Properties predicted by machine learning for materials that may not exist:

Compound & Space group & Theory & Refractive index at 589 nm \\
\hline
potassium thallium chloride KTl2Cl3 & Immm, no. 71 & ML-r2SCAN+rVV10 shifted to the HSE06 gap & 1.99 \\
Ga3Am(AcO3)4 & P21/c, no. 14 & ML-r2SCAN shifted to the HSE06 gap & 2.01 \\
Cs4KNaFe2F12 & P212121, no. 19 & ML-r2SCAN+U shifted to the HSE06 gap & 1.51 \\
BaY2Si3O10 & P21/m, no. 11 & ML-r2SCAN shifted to the HSE06 gap & 1.73 \\
Ba3P6H10S3I4Cl2 & Cc, no. 9 & ML-r2SCAN+rVV10 shifted to the HSE06 gap & 2.17 \\
cerium chromium sulfide CeCrS3 & Pnma, no. 62 & ML-r2SCAN shifted to the HSE06 gap & 3.37 \\
magnesium iron vanadium oxide MgFe4V2O12 & Cm, no. 8 & ML-r2SCAN+U shifted to the HSE06 gap & 2.29 \\
ScGa3CuSi3Ir3S8 & P-1 & ML-r2SCAN shifted to the HSE06 gap & 3.70 \\